Machine-learning estimates, not calculations

## CuPd(110) on O-ended PtCoO2(0001) (delafossite structure)
estimated r2SCAN+rVV10 results
remark: this method has passed no lab check, and failed one on pairs that react
work of interfacial separation per unit area: 2.84 J m-2

## cubic TbHg(111) covered by cubic HoTl(100)
estimated r2SCAN+rVV10 results
interface separation energy: 2.56 J m-2

## cubic ScPt(110) covered by pyrite CuS2(110)
estimated r2SCAN+rVV10 results
interface separation energy: 3.12 J m-2

## D0a Cu3Al(100) covered by trigonal Co2AlSi2(0001)
estimated r2SCAN+rVV10 results
interface separation energy: 2.79 J m-2